{"compound": "amorphous Zr96Hf4 oxide", "method": "ML-r2SCAN+rVV10", "remark": "a learned potential made the glass", "density [g/cm³]": 5.69}
{"compound": "amorphous Zn62W21Si17 oxide", "method": "ML-r2SCAN+rVV10", "remark": "a learned potential made the glass", "density [g/cm³]": 5.34}